ML-r2SCAN gives the (100) surface of Be2BO2(BO3) in C2 (from the bulk band edges) an ionisation energy of 8.1 eV. ML-r²SCAN with HSE06's shift gives non-crystalline Al2O3–Ta2O5 (87 mol% Al2O3, 13 mol% Ta2O5) (remark: a learned potential made the glass; this method failed a lab check) an estimated Tauc optical gap of 5.2 eV. ML-r²SCAN+rVV10 with HSE06 band edges predicts that single-layer platinum ditelluride contacted by zirconium ditelluride (remark: this method failed a lab check) has a Schottky barrier Φ_n of 0.9 eV. ML-r²SCAN and r²SCAN+rVV10 gives YCuSnSe2S in Cmcm a static relative permittivity of 51. ML-HSE06 predicts that the (010) surface of LiCdAsS3 in Cc (from the bulk band edges) has an ionisation energy of 6.5 eV. ML-r²SCAN+rVV10 with HSE06 band edges predicts that a tungsten mononitride (0001)/BaAgSb(0001) stack (remark: this method failed a lab check) has a Schottky barrier Φ_n of 0.9 eV. ML-r²SCAN+rVV10 gives the (001) surface of La2AlSi in Pmc21 a vacuum work function of 2.4 eV. ML-r2SCAN gives a neutral P vacancy in V15Fe10P3N2 in Pm (P-rich) an E_f of 3.7 eV. ML-r2SCAN gives TlHf2N3 in Pmc21 (remark: without LO-TO splitting) a highest optical phonon frequency at Γ of 735 cm⁻¹. ML-r2SCAN gives Nb3Ta on amorphous HfSiO4 (remark: a learned potential made the glass; this method failed a lab check) an effective workfunction Φ_eff of 4.1 eV. ML-r²SCAN+rVV10 gives non-crystalline H31N29Si40 (density 2.530 g/cm³) (remark: a learned potential made the glass) a modulus of elasticity in tension of 145 GPa. ML-r2SCAN predicts that the In–Sr exchange defect in SrMn3In9Fe26 in P-3 (charge: 0) has a formation energy of a pair of neighbouring anti-site defects of 1.4 eV. ML-r²SCAN+rVV10 gives non-crystalline B2O3–ZnO–SiO2 (53.8 mol% B2O3, 26.2 mol% ZnO, 20 mol% SiO2) (remark: a learned potential made the glass) a modulus of elasticity in tension of 41 GPa. ML-r2SCAN predicts that MgV2S4 in Pnnm has a high-frequency dielectric constant ε_∞ of 12. ML-r2SCAN gives FeNi15Au4 in P4/mmm a bulk modulus K of 197 GPa. ML-r²SCAN+rVV10 with HSE06 band edges gives a LaNi2(100)/magnesium oxide (100) stack (remark: this method failed a lab check) a Schottky barrier Φ_n of 2.5 eV. ML-r2SCAN predicts that CsLiGe2F11 in I4/mcm (remark: without LO-TO splitting) has a highest optical phonon frequency at Γ of 669 cm⁻¹. ML-r²SCAN+rVV10 with HSE06 band edges predicts that single-layer tin monosulfide contacted by thallium(10-10) (remark: this method failed a lab check) has a Schottky barrier Φ_n of 0.7 eV. ML-r²SCANh gives MgZnTePdSe4 in P1 an estimated E_g of 1.1 eV. ML-PBEsol predicts that the (10-11) surface of AlVN2 in P63/mmc has a surface energy per unit area of 2.9 J/m². ML-r²SCAN+rVV10 gives nickel(001) bonded to rhenium diboride (11−20) (rhenium diboride structure) (remark: this method failed a lab check) a separation work of 5.3 J/m². ML-r2SCAN predicts that an isolated Cu impurity in Mn (elemental manganese) in I-43m has a heat of solution with respect to the pure elemental solute of -0.1 eV. ML-r²SCAN+rVV10 gives the lanthanum oxychloride (001)/calcium fluoride (111) interface (remark: this method failed a lab check) an ideal work of separation (W_sep) of 0.4 J/m². ML-RPBE predicts that the (110) surface of La2CdGe in Fm-3m has a CO adsorption energy (RPBE) of -1.2 eV. an ML model of the study of adsorption in HSE06+D4 (starting from r²SCAN's structures) predicts that the (31-1) surface of PdAl8 in C2/m has an E_ads(F) from HSE06+D4 of -1.7 eV. ML-r²SCAN+rVV10 with HSE06 band edges gives single-layer platinum diselenide contacted by PtTe (remark: this method failed a lab check) a Schottky barrier Φ_n of 0.8 eV. ML-r2SCAN gives non-crystalline Al0.87Zr0.13O0.51N0.7 (remark: a learned potential made the glass) a static dielectric constant ε_0 of 12. an ML model of the study of adsorption in HSE06 (starting from r²SCAN's structures) predicts that the (100) surface of SnMoO4 in C2/c has a HSE06-calculated fluorine adsorption energy ΔE_F of 0.9 eV. ML-r2SCAN gives Sr6GeO8 in Fmm2 (remark: without LO-TO splitting) a highest optical phonon frequency at Γ of 627 cm⁻¹. ML-DD-RSH-CAM predicts that the N_O defect in Ga2O3 (gallia) in C2/m (remark: further charges may be stable) has a (+/0) defect level above the top of the valence band of 2.6 eV. ML-r²SCAN+rVV10 with HSE06 band edges gives a film of sodium fluoride (100) on zirconium triselenide (001) a valence-band offset (film minus the substrate) of -2.7 eV. ML-r²SCAN+rVV10 predicts that gold(001) bonded to lanthanum phosphate (001) (monazite structure) (remark: this method failed a lab check) has a separation work of 0.6 J/m².